Estimates for ideal, clean interfaces

[ML-predicted r2SCAN+rVV10] hexagonal Co (0001) deposited on AgI (111)A (remark: this method failed a lab check: work of separation): work of separation = 1.16 J/m²
[ML-predicted r2SCAN+rVV10] Cu3Al (021) deposited on Ni2B (110): work of separation = 3.75 J/m²